D03 LaMg3(100) on top of rhombohedral Bi2Te3(0001); ML-r²SCAN+rVV10 with HSE06 band edges (remark: this method failed a lab check); n-type barrier height: -0.63 eV
tetragonal Ba8Hf3O24Sb4 in I4/mmm, tetragonal, temperature: 300; ML-DFT-r2SCAN; lattice contribution to the thermal conductivity at 300 K (directional average, single isotope per element, r2SCAN + BTE): 5.0 W/(m K)
MgBi2SnS6 in R3; ML-r²SCAN+rVV10 (remark: without LO-TO splitting); maximum zone-center phonon frequency (no LO-TO splitting): 328 cm^-1
largely disordered ZrRe on amorphous Al2O3; ML-DFT-r2SCAN (remark: a learned potential made the glass; this method failed a lab check); effective workfunction Φ_eff: 3.63 eV
monoclinic Co2GeMgO8PTl in P21, monoclinic; ML-r²SCAN+U; predicted energy band gap: 3.18 eV
trigonal AlGaN2 in P3m1, trigonal, Ga-site Zn; ML-r²SCAN with HSE06 band edges (remark: further charges may be stable); (+/0) CTL above the VBM: 0.18 eV
CsAuCl4 in C2/c; ML-r²SCAN+rVV10; incompressibility: 13.4 GPa
amorphous As22Ga18Se32S28; ML-r²SCAN+D3 (remark: a learned potential made the glass); formation energy: -0.28 eV atom⁻¹
Rh3V on amorphous ZrO2 with 7 O/nm² between them; ML-DFT-r2SCAN (remark: a learned potential made the glass; this method failed a lab check); effective workfunction Φ_eff: 5.36 eV
Sc2AgAl8 in Cmcm; ML-DFT-r2SCAN; rigidity modulus: 56 GPa
Ti2Ga on ZnS(001); ML-DFT-r2SCAN; interfacial energy σ: 0.02 J/m2
double-layer NbF4; ML-r²SCAN+rVV10 (remark: this method failed a lab check); reversible work of separation per unit interface area: 0.428 J/m2